Machine-learning estimates, not calculations

surrogate r2SCAN+rVV10 gives Fm-3m Au(100) on I-4 Zr3Te(110) a work of separation of 4.17 J/m².
surrogate r2SCAN+rVV10 predicts that the SiTe2(0001)/Zr5Si3(10-10) interface has a work of separation of 2.7 J/m².